Estimated by a model fitted to DFT

ML-predicted r2SCAN gives Mo in interstitial configuration in the +1 charge state in ZnTe (zinc-blende) a migration barrier of 1.01 eV.
surrogate r2SCAN gives vacancy-assisted N on Si sites (with V_Si) [0] in 4H-SiC a rate-limiting migration barrier of 6.6 eV.